Surrogate-model predictions

[surrogate r2SCAN+rVV10] tetragonal Hf3Te2(001) on a hexagonal TiSe(10-10) substrate: interfacial work of separation = 0.28 J/m^2
[surrogate r2SCAN+rVV10] hexagonal SrAs(10-10) on an orthorhombic YCuS2(100) substrate: interfacial work of separation = 0.92 J/m^2
[surrogate r2SCAN+rVV10] fcc Cu(100) on a MgCu2-type YPt2(100) substrate: interfacial work of separation = 2.94 J/m^2
[surrogate r2SCAN+rVV10] tetragonal Mo5Si3(100) on a tetragonal Zr9S2(001) substrate: interfacial work of separation = 4.06 J/m^2
[surrogate r2SCAN+rVV10] rhombohedral PdCoO2(01-12) on a C11b TaNi2(001) substrate: interfacial work of separation = 2.92 J/m^2
[surrogate r2SCAN+rVV10] NaCl-type LiI(110) on a rhombohedral RbTbS2(10-14) substrate: interfacial work of separation = 0.44 J/m^2
[surrogate r2SCAN+rVV10] P-62m TaN(11-20) on Im-3m Mo(100): interfacial work of separation = 3.93 J/m^2
[surrogate r2SCAN+rVV10] hexagonal NiAs(10-11) on an orthorhombic HfTe5(021) substrate: interfacial work of separation = 0.96 J/m^2
[surrogate r2SCAN+rVV10] monoclinic Pt3Si(10-1) on a hexagonal MoN(10-11) substrate: interfacial work of separation = 3.37 J/m^2
[surrogate r2SCAN+rVV10] cubic Nb3Pt(110) on a cubic YPt3(110) substrate: interfacial work of separation = 5.36 J/m^2
[surrogate r2SCAN+rVV10] MgCu2-type YNi2(100) on a cubic NaF(100) substrate (remark: this method failed a lab check: work of separation): interfacial work of separation = 0.63 J/m^2
[surrogate r2SCAN+rVV10] film of Ce(001) on PdCoO2(01−12) (remark: this method has passed no lab check, and failed one on pairs that react): interfacial work of separation = 3.73 J/m^2
[surrogate r2SCAN+rVV10] Pnnm RuP2(010) on P3121 GeO2(10-10): interfacial work of separation = 2.06 J/m^2
[surrogate r2SCAN+rVV10] cubic CoAl(111) on a t-HfO2(101) substrate (remark: this method failed a lab check: work of separation): interfacial work of separation = 1.91 J/m^2
[surrogate r2SCAN+rVV10] orthorhombic Ba2ZnSb2(010) on a sillenite-type Bi12SiO20(100) substrate: interfacial work of separation = 0.97 J/m^2
[surrogate r2SCAN+rVV10] tetragonal NbO2(100) on a rhombohedral CuInO2(01-12) substrate: interfacial work of separation = 1.1 J/m^2
[surrogate r2SCAN+rVV10] C2/m Sr2Ru3O10(100) on Fd-3m Si(111) (remark: this method failed a lab check: work of separation): interfacial work of separation = 2.92 J/m^2
[surrogate r2SCAN+rVV10] cubic Ar(111) on a SiO2(100) (I-42d) substrate: interfacial work of separation = 0.18 J/m^2
[surrogate r2SCAN+rVV10] I41/amd YSi2(001) on P63/mmc Zr(0001): interfacial work of separation = 3.71 J/m^2
[surrogate r2SCAN+rVV10] PuBr3-type DyCl3(010) on a stannite-type Cu2CdSnTe4(101) substrate: interfacial work of separation = 0.21 J/m^2
[surrogate r2SCAN+rVV10] P6/mmm HfB2(11-20) on Pnma GeS(001) (remark: this method failed a lab check: work of separation): interfacial work of separation = 1.61 J/m^2
[surrogate r2SCAN+rVV10] tetragonal ZrSiS(001) on a cubic TaN(100) substrate: interfacial work of separation = 1.33 J/m^2
[surrogate r2SCAN+rVV10] P6/mmm TaB2(10-11) on P6/mmm YCu5(0001): interfacial work of separation = 3.29 J/m^2
[surrogate r2SCAN+rVV10] pyrite-type PdSb2(111) on a trigonal SrMg2Sb2(0001) substrate (remark: this method failed a lab check: work of separation): interfacial work of separation = 1.58 J/m^2